Rough figures, taken from calculations and perturbed at random

tetragonal strontium titanate, Al substitutional on Ti adjacent to a Mg substitutional on Ti by approximate hybrid DFT (HSE06) (remark: sensitive to the host's soft mode; the perfect host can distort, which the reference lacks) => trap depth E_c − E_t (1-/3-) 2.76 eV